Crystal & Symmetry & Theory & Result \\
\hline
Pd (110)/monolayer SnS2 junction & - & ML-r2SCAN+rVV10 & unrelaxed work of separation 1.96 J/m² \\
hexagonal Ca7LaHf8Au8 & P6/mmm, #191 & ML-r2SCAN & shear modulus 29.5 GPa \\